Estimated by a model fitted to DFT

| Compound | Functional | Remark | Work of separation (WoS) [J/m^2] |
|---|---|---|---|
| RbTmO2 (0001) deposited on strontium yttrium oxide (100) | estimated r2SCAN+rVV10 | - | 1 |
| R-3m Bi(01-12) on Pm-3m NbRh3(111) | estimated r2SCAN+rVV10 | - | 2.7 |
| Y5Ge3 (0001) deposited on strontium fluoride (111) | estimated r2SCAN+rVV10 | this method failed a lab check: work of separation | 0.9 |
| Cmcm HfSi2(021) on Pm-3m TbHg(100) | estimated r2SCAN+rVV10 | - | 2.9 |